formula, symmetry, theory, θ_D (from mean phonon frequency) [K]
Cu3(AsO4)2, Cmce, ML-r2SCAN+U, 731
Gd2Ni2O5, P42/m, ML-r2SCAN+U, 642
MnRhAs, Cmc21, ML-r2SCAN, 304
Sr2NCl, R-3m, ML-r2SCAN, 344
Y4Ge2O, I4/mmm, ML-r2SCAN, 307
Th4Mn4Te3Se9, P21/m, ML-r2SCAN+rVV10, 236
K2CrO4, P2/m, ML-r2SCAN, 645
TePtWO8, R3m, ML-r2SCAN, 781
La2In, I4/mmm, ML-r2SCAN, 147
MnGe2(SN)6, P-3, ML-r2SCAN+rVV10, 746
Y2Mg2Si2CO11, P3m1, ML-r2SCAN, 931
TlAu3O6, C2/m, ML-r2SCAN, 646
Rb3NiRu2O9, P63/mmc, ML-r2SCAN, 585
La4MnOS6, P63mc, ML-r2SCAN, 341
Cs2SrF4, R-3m, ML-r2SCAN, 285
In3Te2S2, C2/m, ML-r2SCAN, 244